compound & space group & functional & remark & result \\
\hline
Ta2Ni on GaN(10-10) & - & ML-r2SCAN with HSE06 band edges & this method failed a lab check & electron barrier 0.69 eV \\
(010)-oriented P$_4$Sb$_2$Zn$_3$ surface & No. 14 & ML-r²SCAN & - & surface energy 0.51 J/m2 \\
(101)-oriented Be$_6$CuMn surface & No. 123 & ML-r²SCAN & - & work function 4.50 eV \\
AlGe$_2$IrTa$_2$ & No. 2 & ML-r²SCAN & - & energy of formation -0.38 eV/atom \\